Properties predicted by machine learning (not simulated directly).

Task: estimate the ML-r2SCAN+rVV10 result for the cubic AgCl(110)/tetragonal BaZrN₂(001) interface (remark: this method failed a lab check).
Answer: work of separation 1.28 J/m²

Q: What does ML-r2SCAN with HSE06's shift give for amorphous Zn–As–Sb–Te (18 at.% Zn, 30 at.% As, 12 at.% Sb and 40 at.% Te) (remark: a learned potential made the glass; this method failed a lab check)?
A: The estimated Tauc gap is 0.76 eV.

Task: estimate the ML-r²SCAN result for the (01-15) surface of NaScO2 [R-3m] (from the bulk band edges).
Answer: ionization energy 5.05 eV

Task: estimate the ML-r2SCAN with hybrid band edges result for the a-Hf₀.₉N₀.₁O₁.₉₅/InP insulator-semiconductor interface (remark: a learned potential made the glass; this method failed a lab check).
Answer: electron barrier 2.54 eV

Q: What does ML-r2SCAN+rVV10 give for monolayer HfSe2 on TiN(110)?
A: The unrelaxed work of separation is 1.35 J/m².

Task: estimate the ML-HSE result for ZnAlSbTe [No. 29].
Answer: estimated band gap 2.18 eV

Q: What does ML-r²SCAN give for Y3Ga2Si2BRh7 [Pnma]?
A: The shear modulus is 74 GPa.

Q: What does ML-r²SCAN give for the K/Cd₂SeTe(110) interface?
A: The interface energy is -1.95 J/m².

Task: estimate the ML-r²SCAN result for BiSr₂SbO₆ [No. 225].
Answer: estimated band gap 2.38 eV

Q: What does ML-r2SCAN+rVV10 with HSE06 band edges give for the cubic PrB₆(111)/rhombohedral NiBr₂(0001) contact (remark: this method failed a lab check; 4f levels left out)?
A: The electron barrier is 0.86 eV.

Q: What does ML-r2SCAN+rVV10 give for Cs₂Ac₂PaSe₆ [No. 12]?
A: The formation energy is -1.96 eV/atom.

Q: What does ML-r²SCAN give for GaPd₆Pb [No. 123]?
A: The bulk modulus is 157 GPa.

Q: What does ML-PBEsol+U give for murdochite-type Mg₆MnO₈?
A: The electronic permittivity is 3.66.

Q: What does ML-r²SCAN give for amorphous Co–Mn–Y–P (35 at.% Co, 33 at.% Mn, 22 at.% Y and 10 at.% P) (remark: a learned potential made the glass)?
A: The formation energy is -0.17 eV/atom.

Q: What does ML-r2SCAN+U and HSE06 give for PuPaV2O7 [P-1]?
A: The electronic permittivity is 5.86.

Task: estimate the ML-r²SCAN result for SrCu₂Si₂O₇ (0 1 1) [No. 62] (from the bulk band edges).
Answer: ionization energy 6.08 eV

Task: estimate the ML-r²SCAN result for the (10-10) surface of ZnO [P63mc].
Answer: adsorption energy of NH3 by r2SCAN -1.21 eV

Task: estimate the ML-r²SCAN result for Ti₄In₂N [No. 4].
Answer: shear modulus 61 GPa

Q: What does ML-r2SCAN+rVV10 with HSE06 band edges give for an I atom occupying a Se lattice site in GaSe [No. 160] (remark: further charges may be stable)?
A: The transition level above valence band (+1/0) is 1.30 eV.

Task: estimate the ML-r²SCAN result for Pd₃Mg₆Au₂ (1 1 0) [No. 2].
Answer: surface energy 1.03 J/m2

Task: estimate the ML-HSE06 with spin–orbit coupling result for the junction between AlInAs (Al content 6.25%) and AlGaN (Al content 56.25%), strained to GaN (0001) (remark: this method failed a lab check).
Answer: hole barrier from the first layer into the second 1.59 eV

Q: What does ML-HSE06 on a learned potential's paths give for diffusion of interstitial Ga in In₁₂GaAs₄P₃ [No. 74] (ion charge: 3, path: the easiest)?
A: The migration barrier is 0.62 eV.

Task: estimate the ML model of the study of a defect (r2SCAN, against HSE06's band edges, with one trapped carrier's self-interaction removed) result for a Nb atom occupying a Zr lattice site in PbZrO₃ [No. 55] (remark: further charges may be stable).
Answer: defect's formation energy in mid-gap, under the growth that favours it 0.31 eV

Task: estimate the ML-r²SCAN result for GdAlB3SbO9 [P-4].
Answer: formation energy -2.69 eV/atom

Task: estimate the ML-r²SCAN result for Y₇NiBr₁₂ (11-20) [No. 148].
Answer: surface energy 0.21 J/m2

Task: estimate the ML-r2SCAN+rVV10 with HSE06 band edges result for cubic PbTiO₃(110) with a cubic RuTe₂(100) overlayer.
Answer: valence offset (film less substrate) 0.79 eV

Task: estimate the ML-HSE result for Li₃Be₂ZnAs₃ (0001) [No. 156] (from the bulk band edges).
Answer: ionization energy 3.26 eV

Q: What does ML-r²SCAN give for Ba₃LaGd₅Br₂O₁₁ [No. 12] (calculated at 300 K)?
A: The isotopically pure lattice thermal conductivity is 2.48 W/(m K).

Q: What does ML-r2SCAN with HSE06 band edges give for the PtSn₄/ZnO(0001) interface (remark: this method failed a lab check)?
A: The electron barrier is -0.13 eV.

Task: estimate the ML-HSE result for TlNO₃ (10-10) [No. 144] (from the bulk band edges).
Answer: ionization energy 7.13 eV

Task: estimate the ML model of the study of adsorption in HSE06+D4 (starting from r2SCAN+rVV10's structures) result for ordered Mg₀.₄Hg₀.₂Zn₀.₄Te (1110) [No. 119].
Answer: adsorption energy of S by HSE06+D4 0.09 eV

Task: estimate the ML-r2SCAN+rVV10 result for CsAgBiS3 [Cmcm].
Answer: shear modulus 13.8 GPa